Properties predicted by machine learning.

According to ML-RPBE, the (130) surface of LaGa2O4 (Cmcm) has an E_ads of CH₃ (RPBE) of 0.84 eV.
According to an ML model of the study of adsorption in HSE06 (starting from r2SCAN's structures), the (01-12) surface of VCr2C2H (P-3m1) has an energy of oxygen adsorption with the Heyd–Scuseria–Ernzerhof (HSE06) functional of -0.37 eV.
According to ML-RPBE, a (011̄2) slab of CuGe₃Se₄ (R3̄m, rhombohedral) has a DFT (RPBE) adsorption energy for N* of 1.75 eV.
According to ML-r²SCAN, the (110) surface of FeRh (P4/mmm) has a meta-GGA (r2SCAN) adsorption energy for *H of -0.63 eV.